Compound	Symmetry	Method	Maximum polar LO phonon wavenumber [cm^-1]
Cs₂CaPb₅Br₁₄	#148	ML-r2SCAN+rVV10 and r2SCAN	205
BaIn₂Se₂O₂	#146	ML-r2SCAN and r2SCAN+rVV10	605
Co₂TcO₃(AsO₄)	#8	ML-r2SCAN+U and HSE06	974
YAlO₂S	#99	ML-r2SCAN meta-GGA	712
Ca5SnO6	C2/m	ML-r2SCAN meta-GGA	548
FeMoF6	P2/m	ML-r2SCAN+U and HSE06	663
CsInCr₄Se₈	#216	ML-r2SCAN+U and HSE06	292
Bi3NbO7	C2221	ML-r2SCAN meta-GGA	778
Bi₃Sb₆TeS₃Br₁₉	#82	ML-r2SCAN and r2SCAN+rVV10	328
ZnC₁₀N₂H₈I₂	#65	ML-r2SCAN+rVV10 and r2SCAN	3193
strontium pyrovanadate	#12	ML-r2SCAN meta-GGA	1001
In₂PoS₅	#1	ML-r2SCAN+rVV10 and r2SCAN	361
RbSr₄(BO₃)₃	#40	ML-r2SCAN meta-GGA	1356
Ni₂Te₃O₈	#15	ML-r2SCAN+U and PBEsol+U	770
SrS₂O₆F₂	#147	ML-r2SCAN+rVV10 and r2SCAN	1344
MgScInSe4	Imma	ML-r2SCAN meta-GGA	308